Neural-network predictions for materials that may not exist (not calculations):

With an ML model of the study of a defect (r2SCAN+rVV10, against HSE06's band edges), we obtain for a Bi_In center in InAlAs₂ (P4̄m2, No. 115) (remark: further charges may be stable) a defect's formation energy in mid-gap, under the growth that favours it of 1.23 eV.

With ML-r²SCAN, we obtain for Mg₃Sn₃Sb₂I₁₂ (P3m1, No. 156) an electronic permittivity by r2SCAN of 6.48.

Calculations on a Rh₂Sn/Si (001) Schottky junction, with segregated S with ML-r2SCAN with HSE06 band edges (remark: this method failed a lab check) yield an electron barrier of 0.54 eV.

Calculations on Sr₂Zr₇O₁₆ (R3̄, No. 148) with ML-r²SCAN yield a mean lattice thermal conductivity with one isotope of each element at 300 K by the Boltzmann equation in r2SCAN of 6.0 W/(m K).

With ML-r2SCAN+U, we obtain for ScF₃ (P4₃32, No. 212) a formation energy of -3.92 eV per atom.

With an ML model of the study of adsorption in HSE06+D4 (starting from r2SCAN+rVV10's structures), we obtain for the (0001) surface of Sc3Sb2Te (P-3m1) an adsorption energy of CO by HSE06+D4 of -1.30 eV.

Calculations on In0.3125Ga0.6875Sb/Al0.1875Ga0.8125Sb on GaSb(001) with ML-HSE06 + SOC (remark: this method failed a lab check) yield an electron barrier from the first layer into the second of 0.25 eV.

Calculations on a TaNi₂Ga/6H-SiC (0001̄) Schottky junction with ML-r2SCAN with HSE06 band edges (remark: this method failed a lab check) yield an electron barrier of 1.11 eV.